crystal	method	remark	work of separation [J/m2]
potassium magnesium fluoride (100) on a scandium monosulfide (100) substrate	ML-r²SCAN+rVV10	this method failed a lab check	0.78
ThGe(100) on a lanthanum oxyselenide (0001) substrate	ML-r²SCAN+rVV10	this method failed a lab check	1.13